Estimates, from a fitted model

For each compound: ML-estimated unit-cell parameter c [nm]; ML-estimated polycrystalline shear modulus [GPa]; ML-estimated enthalpy of formation [eV/atom]
NdMg2Cr2 (I4/mmm) is 0.965 25.1 0.05
Ni₂Sn₃ (P3̄m1, No. 164) is 0.856 45.2 -0.25
CaAu₀.₂Cu₀.₈In (P6₃/mmc, No. 194) is 0.604 28.0 -0.41
F₆Rb₂Te (P3̄m1, No. 164) is 0.540 10.2 -2.58
F₆Li₈N₂Ti (P3̄m1, No. 164) is 1.001 49.5 -2.50
Ge₂HfTe₆ (P3̄m1, No. 164) is 0.852 16.3 -0.42
In₁.₉Mo₆Se₅.₄S₀.₆ (P6₃/m, No. 176) is 0.547 20.7 -0.48
Ba2Tl1.3Cu1.7O6 (I4/mmm) is 1.898 43.2 -1.66
CaFMnSb (P4/nmm, No. 129) is 0.932 27.1 -1.92
Sn3SbO4F3 (R3) is 1.012 18.1 -1.96
MnN₂Zn (R3̄m, No. 166) is 1.323 85 -0.33
Eu₂H₃LiS (I4/mmm, No. 139) is 1.110 32.6 -1.11
Ba₂Ca₃O₂Sb₂ (I4/mmm, No. 139) is 1.602 30.3 -2.06
F₆FeRb (R3̄, No. 148) is 0.917 8.9 -2.22
Dy₂CoSi₀.₀₂Ga₇.₉₈ (P4/mmm, No. 123) is 1.048 49.0 -0.48
TlCu₀.₉Fe₁.₁Se₂ (I4/mmm, No. 139) is 1.343 18.7 -0.34